Ca3Au4P4 (P-3m1) by ML-r²SCAN -> Drude plasma energy ħΩ_p 3.2 eV
ZrRhSb (F-43m), Sb-site Si (SiSb), in the growth environment that most promotes this defect by ML-r²SCAN with HSE06 band edges (remark: further charges may be stable) -> ΔHf (EF = E_VBM + Eg/2) 0.4 eV
(001)-oriented Fe5Ir surface (Cmmm) by ML-r²SCAN -> DFT-r2SCAN adsorption energy of atomic oxygen -1.2 eV
Ag5Cl2F3 (C2/m) by ML-r²SCAN -> CBM effective mass 0.4 m_e
Mn4H14Cl2N2 (P21/c) by ML-r²SCAN+rVV10 -> CBM effective mass 1.2 m_e
Na3HoSi2O7 (P63/mcm) by ML-r²SCAN -> mh 2.5 m_e
melt-quenched amorphous La–Si–Al–O–N (17.6 at.% La, 17.6 at.% Si, 2.2 at.% Al, 57.5 at.% O and 5 at.% N) by an ML model of a learned potential -> dens. 4.6 g cm⁻³
(01-15)-oriented Zr8Sc12Nb3Re surface (R3) by ML-r²SCAN -> surface energy per unit area 1.5 J/m²
YTa4 (Fmmm) by ML-r²SCAN -> bulk modulus K 130 GPa
TiTaNi (Fmmm) by ML-r²SCAN -> predicted electronic band gap 0.0 eV
bilayer CaZrBr6 by ML-r²SCAN+rVV10 (remark: this method failed a lab check) -> work of separation W_sep 0.20 J/m²
Pt (Fm-3m), dilute In solute by ML-r²SCAN -> dissolution energy from the elemental solute -1.7 eV
AuGa3F6 (Cmcm) by ML-r²SCAN+rVV10 -> E_f -2.3 eV/atom
Ni2SiO4 (Pnma) by ML-r²SCAN+U+rVV10 -> CBM effective mass 11 m_e
NaSiON (Pca21), evaluated at temperature T = 300 K by ML-r²SCAN -> κ_lat without phonon-isotope scattering 10 W m⁻¹ K⁻¹
BiSnTe (Imm2) by ML-r²SCAN -> shear modulus 18 GPa
Cs2MoSe4 (Pnma) by ML-r²SCAN+rVV10 -> bulk modulus K 17 GPa
interface of β-Al0.5In0.5GaO3 with β-(In0.25Ga0.75)2O3, coherently strained to (010)-oriented β-Ga2O3 by an ML model of a dielectric-dependent hybrid with spin–orbit coupling (remark: this method failed a lab check) -> VBO (β-Al0.5In0.5GaO3 − β-In0.5Ga1.5O3) 0.2 eV
RaSrCa2Mg8N8 (Pna21) by ML-r²SCAN -> clamped-ion permittivity ε∞ computed with the r2SCAN functional 5.6
Ba3Ti2TaN6 (P-1) by ML-r²SCAN -> predicted electronic band gap 0.0 eV
monolayer Bi2Te3 supported on Ti (0001) by ML-r²SCAN+rVV10 -> unrelaxed separation energy per unit area 3.7 J/m²
interface of In0.25Ga0.75As0.3125P0.6875 with AlPSb (Sb fraction 0.375), coherently strained to (001)-oriented In0.4375Ga0.5625P by ML-HSE06 with spin–orbit coupling (remark: this method failed a lab check) -> VBO (In0.25Ga0.75As0.3125P0.6875 − AlP0.625Sb0.375) -0.3 eV
(102)-oriented Y4Pd2Zn5 surface (P2/m) by ML-r²SCAN -> DFT-r2SCAN adsorption energy of atomic hydrogen -0.7 eV
melt-quenched amorphous Si–B–Al–O (16.5 at.% Si, 13.6 at.% B, 6.6 at.% Al and 63.3 at.% O) by ML-r²SCAN+rVV10 (remark: a learned potential made the glass) -> elastic modulus (E) 53 GPa